Compound; Symmetry; Case; Method; Remark; (0/1-) level relative to the valence band maximum [eV]
C6H3Cl2PtRb; P21/c; rubidium vacancy (V_Rb); ML-r2SCAN+rVV10 with HSE06 band edges; further charges may be stable; 0.8